ML estimates for possibly hypothetical materials (not simulated directly):

| formula | symmetry | system | theory | mean tensile surface stress (τ_11 + τ_22)/2 [N/m] |
|---|---|---|---|---|
| CsInI4 | P2_1/c, no. 14 | (001) surface plane | ML-r²SCAN+rVV10 | 0.1 |